Estimates, from a fitted model

For each compound: ML-estimated melting temperature [kelvins]; ML-estimated heat of formation [eV/atom]; ML-estimated hardness [GPa]; ML-estimated Debye temperature [K]; ML-estimated average atomic volume [Å³]
Gd3Bi4S4 | 1402 -1.35 1.7 185 26.8
Mo0.94Re0.06 | 2749 -0.01 3.2 450 15.45
GeTi2O6 (No. 14) | 1717 -2.82 10 733 10.25
Pd2Ag6Ni4O11 | 1238 -0.71 4.0 288 11.68
Pb2Ru | 992 0.10 1.8 165 21.8
TlBr3 | 427 -0.58 0.39 104 33.8
FeGeI4Cl3 | 486 -0.62 1.0 124 34.3
GaMg3NaH10 | 669 -0.19 3.1 516 10.65
NaSbTeC | 773 0.06 1.6 152 27.0
In2Y | 1468 -0.56 2.1 230 25.2
Sm2Cs3Cl9 | 1077 -2.58 0.67 166 33.1
V2Ce | 1264 0.02 2.5 184 19.51
SbIO | 747 -0.93 1.4 157 25.4
Sn2Ge | 658 0.01 3.4 241 29.9
ZnBa3As4O14 | 1339 -2.20 3.9 330 15.29
LiCe4Al | 804 -0.17 1.2 164 30.0